# Approximate values from a learned model for known or invented materials (not calculations)

With ML-r²SCAN+rVV10, we obtain for I-42d MgGeAs2(100) on R-3c AlF3(01-12) (remark: this method failed a lab check) a work per unit area to separate the interface into two free surfaces of 0.80 J/m².
Calculations on Nd2ScIn3O9 (P6_3cm) with ML-r²SCAN+rVV10 (remark: 4f levels left out) yield an estimated band gap of 2.70 eV.